Estimates, from a fitted model

# ML-estimated refractive index; ML-estimated melting point [kelvins]; ML-estimated energy of formation [eV/atom]
CaMg₀.₈Fe₀.₂SiO₄ (Pnma), 1.65 1731 -3.22
Sc₂TlB₃S₉, 2.50 1170 -1.05
SrZrSi₃O₉, 1.66 1899 -3.36
Sr₂CaS₃, 2.14 2339 -2.47
BCrF7 (Pnma), 1.49 509 -2.78
Cs₃AuBr₆, 1.57 683 -1.32
Mg₀.₀₆₃Zr₀.₀₆₃Ga₀.₆₅₅₅Al₀.₂₁₈₅N (P6₃mc), 2.29 2073 -1.00
Ca₃C₂(SiO₄)₃, 1.65 1427 -2.89